These calculated values have been blurred a little, so none is exact

Crystal, System, Method, Remark, (0/-) level's depth below the conduction band minimum [eV]
m-ZrO2, Ge_Zr–F_i complex, approximate HSE06, Ge_Zr–F_i can rearrange into a lower defect, 3.69